Approximate values from a learned model for real and hypothetical materials (not first-principles results).

| compound | space group | system | functional | remark | result |
|---|---|---|---|---|---|
| Ba2Be2Hg | Cmmm, #65 | - | ML-DFT-r2SCAN | - | bulk elastic modulus 24 GPa |
| interface of In0.25Ga0.75As with Al0.875Ga0.125As on AlAs0.1875P0.8125(001) | - | - | ML-HSE06 + SOC | this method failed a lab check | ΔEc (second layer relative to the first layer) 0.0 eV |
| boron nitride (0001) [P63/mmc] covered by praseodymium dihydride (111) [Fm-3m] | - | - | ML-r2SCAN+rVV10 with HSE06 band edges | this method failed a lab check; 4f levels left out | n-type Schottky barrier height 1.1 eV |
| RhIn3 | Cmce, #64 | (100)-oriented surface | ML-BEEF-vdW, on RPBE's structures | - | E_ads of CO (BEEF-vdW) -0.9 eV |
| Ni3OSb | C2/c | - | ML-DFT-r2SCAN | - | E_form -0.4 eV atom⁻¹ |
| a-B63C13H15Ni9 (mass density 2.484 g cm⁻³) | - | - | ML-DFT-r2SCAN | a learned potential made the glass | ε(0) 15 |
| Gd4Se2O11 | P21/c, #14 | (001)-oriented surface | ML-r2SCAN+U+rVV10 | - | surface energy per unit area 0.8 J m-2 |
| a-SiO2-B2O3-SrO (17 mol% B2O3 and 8.2 mol% SrO, balance SiO2) | - | - | ML-r2SCAN+rVV10 | a learned potential made the glass | mass density (ρ) 2.3 g/cm³ |
| Ca2MnAsO6 | P21/m, #11 | (10-1)-oriented surface | ML-DFT-r2SCAN | - | ΔE_ads(H2O) at the r²SCAN level -1.1 eV |
| HoNi6Ge4 | P-6m2, #187 | - | ML-r2SCAN, quasi-harmonic to first order | - | r2SCAN-calculated average linear thermal expansivity at T = 300 K 12 ×10⁻⁶ K⁻¹ |
| Ga4B6O15 | R3, #146 | - | ML-r2SCAN+U | - | E_form -2.4 eV atom⁻¹ |
| Pb2BaTeO6 | Fm-3m, #225 | (100)-oriented surface | ML-DFT-r2SCAN | - | surface energy per unit area 0.6 J m-2 |
| TiPrO3 | Pccn, #56 | (001)-oriented surface | ML-DFT-r2SCAN | - | surface energy per unit area 1.3 J m-2 |
| Ag | Fm-3m | dilute Al solute | ML-DFT-r2SCAN | - | enthalpy of dissolution of the solute from its elemental form -0.2 eV |
| kesterite Cu2BeSnS4 | - | - | ML-DFT-r2SCAN | - | static εr 11 |
| Ta5P5C6N6 | P4/nmm | - | ML-DFT-r2SCAN | - | intrinsic resistivity at 300 K 38 μΩ·cm |